Machine-learning estimates, not calculations

ferroelectric orthorhombic HfO2, Mn_i defect with one Mo atom in place of a host Hf atom as its nearest neighbour by ML-estimated HSE06 -> charge-conserving binding energy for Mo_Hf(-1) + Mn_i(-1) → Mo_Hf–Mn_i(-2) 0.75 eV
4H-SiC, Be_C-F_i pair by ML-predicted HSE06 -> energy gain upon Be_C(-1) + F_i(+1) → Be_C–F_i(0) 3.02 eV